Estimates for ideal, clean interfaces

Q: What does ML-predicted r2SCAN+rVV10 give for the cubic ScRh₃ (110)/cubic Ba₃SnO (110) interface?
A: The work of separation is 1.8 J/m2.